Machine-learning estimates, not calculations

With estimated r2SCAN+rVV10, we obtain for Ta₂N(112̄1̄) (P3̄1m)/CaBr₂(100) (Pnnm) (remark: this method failed a lab check: work of separation) an ideal work of separation (W_sep) of 0.6 J/m².

With estimated r2SCAN+rVV10, we obtain for the ZrSiO₄(101) (zircon type)–Be(0001) interface (remark: this method failed a lab check: a work of adhesion's change between two substrates) a separation work of 1.2 J/m².

Calculations on CrB₄(101) (Pnnm)/NbPd₃(001) (I4/mmm) with estimated r2SCAN+rVV10 yield an ideal work of separation (W_sep) of 4.6 J/m².

With estimated r2SCAN+rVV10, we obtain for the HfO₂(001) (baddeleyite structure)–Pb(111) interface (remark: this method failed a lab check: a work of adhesion's change between two substrates) a separation work of 0.5 J/m².

With estimated r2SCAN+rVV10, we obtain for Pb(100) (Fm3̄m)/NiSi(001) (Pnma) an ideal work of separation (W_sep) of 1.6 J/m².

Calculations on Ni₃P(101) (I4̄)/InF₃(0001) (R3̄c) with estimated r2SCAN+rVV10 (remark: this method failed a lab check: work of separation) yield an ideal work of separation (W_sep) of 0.9 J/m².

With estimated r2SCAN+rVV10, we obtain for Pm-3m LiTl(110) on P6/mmm TaB2(10-11) an ideal work of separation (W_sep) of 1.7 J/m².

Calculations on Hf(0001) (P6₃/mmc)/AlP(110) (F4̄3m) with estimated r2SCAN+rVV10 (remark: this method failed a lab check: work of separation) yield an ideal work of separation (W_sep) of 2.6 J/m².

Calculations on Pm-3m HfRu(100) on P213 RhSi(110) with estimated r2SCAN+rVV10 yield an ideal work of separation (W_sep) of 4.5 J/m².

Calculations on Ir₂P(110) (Fm3̄m)/ThO₂(110) (Fm3̄m) with estimated r2SCAN+rVV10 (remark: this method failed a lab check: work of separation) yield an ideal work of separation (W_sep) of 1.8 J/m².

With estimated r2SCAN+rVV10, we obtain for Pm-3m CuAu3(110) on Cmce Ga(001) an ideal work of separation (W_sep) of 2.3 J/m².

With estimated r2SCAN+rVV10, we obtain for MgAg(110) (Pm3̄m)/HfSiO₄(110) (I4₁/amd) (remark: this method failed a lab check: work of separation) an ideal work of separation (W_sep) of 0.8 J/m².

Calculations on W₅Si₃(110) (I4/mcm)/SrZn₂As₂(101̄1) (P3̄m1) with estimated r2SCAN+rVV10 (remark: this method failed a lab check: work of separation) yield an ideal work of separation (W_sep) of 1.7 J/m².

With estimated r2SCAN+rVV10, we obtain for MoP₂(111) (Cmc2₁)/PtSe₂(0001) (P3̄m1) an ideal work of separation (W_sep) of 0.6 J/m².

Calculations on the MoC(101̄0) (tungsten carbide type)–Pb(111) interface with estimated r2SCAN+rVV10 (remark: this method has passed no lab check, and failed one on pairs that react) yield a separation work of 1.6 J/m².

With estimated r2SCAN+rVV10, we obtain for V₈N(110) (P4₂/mnm)/Mg₃Nb₆O₁₁(011̄2) (P3̄m1) (remark: this method failed a lab check: work of separation) an ideal work of separation (W_sep) of 3.7 J/m².

Calculations on R-3c Zr3O(0001) on P3221 SiO2(10-10) with estimated r2SCAN+rVV10 (remark: this method failed a lab check: work of separation) yield an ideal work of separation (W_sep) of 3.8 J/m².

Calculations on TbTe(100) (Fm3̄m)/ZnGa₂Te₄(100) (I4̄) with estimated r2SCAN+rVV10 (remark: this method failed a lab check: work of separation) yield an ideal work of separation (W_sep) of 0.7 J/m².

Calculations on Ti₂O(0001) (P3̄m1)/Hf₅Ge₃(101̄0) (P6₃/mcm) with estimated r2SCAN+rVV10 yield an ideal work of separation (W_sep) of 4.2 J/m².

Calculations on Fd-3m LaRh2(111) on I4/mcm TiSb2(112) with estimated r2SCAN+rVV10 yield an ideal work of separation (W_sep) of 3 J/m².

With estimated r2SCAN+rVV10, we obtain for P63/mmc Ta4AlC3(0001) on C2/m BiS2(110) (remark: this method failed a lab check: work of separation) an ideal work of separation (W_sep) of 3.4 J/m².

Calculations on Nb(110) (Im3̄m)/Nb₃Au(111) (Pm3̄n) with estimated r2SCAN+rVV10 yield an ideal work of separation (W_sep) of 4.1 J/m².

Calculations on I4/mcm W5Si3(110) on I4/mmm HfH2(101) with estimated r2SCAN+rVV10 yield an ideal work of separation (W_sep) of 3.3 J/m².

Calculations on the NiSi(210) (MnP type)–Pt₃Sn(111) interface with estimated r2SCAN+rVV10 (remark: this method has passed no lab check, and failed one on pairs that react) yield a separation work of 3.2 J/m².

With estimated r2SCAN+rVV10, we obtain for CeO₂(111) (Fm3̄m)/AlAs(111)A (F4̄3m) an ideal work of separation (W_sep) of 2.2 J/m².

Calculations on Tl(101̄1) (P6₃/mmc)/Ba₂ZnN₂(110) (I4/mmm) with estimated r2SCAN+rVV10 (remark: this method failed a lab check: work of separation) yield an ideal work of separation (W_sep) of 0.7 J/m².

Calculations on TlBiS₂(0001) (R3̄m)/NaTmS₂(0001) (R3̄m) with estimated r2SCAN+rVV10 yield an ideal work of separation (W_sep) of 0.9 J/m².

With estimated r2SCAN+rVV10, we obtain for the Ta₃N₅(110) (pseudobrookite type)–AgMg(110) interface (remark: this method failed its lab check) a separation work of 1.3 J/m².

Calculations on Ca₃GeO(121) (Imma)/PbTiO₃(110) (Pm3̄m) with estimated r2SCAN+rVV10 yield an ideal work of separation (W_sep) of 1.7 J/m².

With estimated r2SCAN+rVV10, we obtain for LaNi₂(100) (Fd3̄m)/Cu₃Al(001) (Pmmn) an ideal work of separation (W_sep) of 2.9 J/m².

With estimated r2SCAN+rVV10, we obtain for TiRe(100) (Pm3̄m)/YbHg(110) (Pm3̄m) an ideal work of separation (W_sep) of 3 J/m².

With estimated r2SCAN+rVV10, we obtain for TaAs₂(201̄) (C2/m)/Rh₂P(111) (Fm3̄m) an ideal work of separation (W_sep) of 2.3 J/m².